Surrogate-model predictions

[ML-estimated r2SCAN+rVV10] tetragonal MnPt(101)/tetragonal W5Si3(110) interface: W_sep = 3.88 J/m^2
[ML-estimated r2SCAN+rVV10] R-3m KSmS2(10-14) on P21/c NdSe2(100): W_sep = 0.96 J/m^2
[ML-estimated r2SCAN+rVV10] R-3 ZnGeO3(0001) on R-3m RbHoSe2(0001): W_sep = 0.43 J/m^2
[ML-estimated r2SCAN+rVV10] cubic PtSn2(111)/hexagonal Ti2AlN(0001) interface: W_sep = 2.89 J/m^2